Surrogate-model predictions

| compound | system | method | pair binding energy for a Fermi level at mid-gap [eV] |
|---|---|---|---|
| ZB GaAs | Li on Ga's site next to a vacancy of Ga | ML-HSE06 | -0.12 |